| Crystal | Space group | Method | Compression modulus [GPa] |
|---|---|---|---|
| Y2PdC3 | P-3m1 | ML-r²SCAN | 142 |
| In3HgBi2Te3S7 | P4/mmm | ML-r²SCAN | 40 |